Approximate values: calculated results with some random noise added.

For a magnesium–tungsten defect pair (Mg_Zn–W_In) in monoclinic InGaZnO4 (P2/m, ordered alloy phase), the approximate HSE06 double donor level (+2/+1) below E_c is about 0.33 eV.
The entry for a vacancy of Al next to a vacancy of N in wurtzite AlN (P63mc) records the approximate HSE06 triple donor level (+3/+2) below E_c as 5.37 eV.
The table lists the approximate HSE06 acceptor level (0/−1) below E_c for an aluminum–boron defect pair (Al_C–B_C) in cubic C (Fd-3m) as about 2.99 eV.
For a system consisting of a phosphorus–titanium defect pair (P_Si–Ti_Si) in β-Si3N4, the approximate HSE06 donor level (+1/0) below E_c is about 2.61 eV.
Approximate HSE06 predicts the transition level (+1/−1) below E_c for a hydrogen–oxygen defect pair (H_i–O_i) in 4H-SiC to be 0.8 eV.
Note on a vacancy–fluorine defect pair (V_Si–F_i) in diamond cubic Si (Fd-3m): donor level (+1/0) below E_c with approximate HSE06 is about 0.9 eV.
Entry for a lanthanum–nitrogen defect pair (La_Hf–N_O) in monoclinic HfZrO4 (Pc, ordered alloy phase): approximate HSE06 transition level (+2/0) below E_c = about 3.68 eV.
At the approximate HSE06 level, the donor level (+1/0) below E_c for B on Ge's site next to a vacancy of Si in zinc-blende SiGe (F-43m, an ordered alloy) is 1.19 eV.
[approximate HSE06] The transition level (+5/+3) below E_c for a carbon–fluorine defect pair (C_O–F_O) in c-In2O3 (remark: the host may rearrange around C_O–F_O(+5); C_O–F_O(+5) may not be converged) is about 0.79 eV.
Note that the approximate HSE06 transition level (+1/−1) below E_c for C on Al's site next to a vacancy of O in α-Al2O3 (R-3c) (remark: C_Al–v_O(-1) can rearrange into a lower defect; C_Al–v_O can rearrange into a lower defect) is about 3.14 eV.
For reference, the approximate HSE06 transition level (+4/+2) below E_c for N on O's site next to interstitial H in rhombohedral LaAlO3 (R-3c) (remark: the host may rearrange around N_O–H_i(+2)) is 4.3 eV.
Based on approximate HSE06, the donor level (+1/0) below E_c for C on Si's site next to interstitial Cl in diamond cubic Si (Fd-3m) (remark: the host may rearrange around C_Si–Cl_i(0)) is estimated at about 0.32 eV.
For the acceptor level (0/−1) below E_c of carbon at the oxygen position in low quartz (SiO2), approximate HSE06 yields about 2.3 eV.
